Machine-learning estimates, not calculations

| formula | case | functional | remark | (+/0) defect level above the top of the valence band [eV] |
|---|---|---|---|---|
| diamond cubic elemental silicon | Cu–Cu complex (Cu_i–Cu_i) | ML-DFT-HSE06 | shallow levels aren't counted | 0.67 |